Estimated by a model fitted to DFT

Hf2Si (211) (I4/mcm)/NbIr3 (110) (Pm-3m) stack by estimated r2SCAN+rVV10 => work of separation 5.76 J/m²
CuPd (110)–CdF2 (111) interface by estimated r2SCAN+rVV10 (remark: this method failed a lab check: a work of adhesion's change between two substrates) => work of separation 0.83 J/m²
TiIr3 (110) (Pm-3m)/ErMg (100) (Pm-3m) stack by estimated r2SCAN+rVV10 => work of separation 4.81 J/m²
Co2MnGe (100) (Fm-3m)/TiN (100) (Fm-3m) stack by estimated r2SCAN+rVV10 => work of separation 3.23 J/m²
V2C (111) (Pbcn)/AlTaO4 (010) (Pbcn) stack by estimated r2SCAN+rVV10 (remark: this method failed a lab check: work of separation) => work of separation 2.2 J/m²
Cr (100) (Im-3m)/ZrGe2 (021) (Cmcm) stack by estimated r2SCAN+rVV10 => work of separation 2.56 J/m²
Ga (010)–VB (111) interface by estimated r2SCAN+rVV10 (remark: this method has passed no lab check, and failed one on pairs that react) => work of separation 2.72 J/m²
Gd2BiO2 (001) (I4/mmm)/TbZn (110) (Pm-3m) stack by estimated r2SCAN+rVV10 => work of separation 2.13 J/m²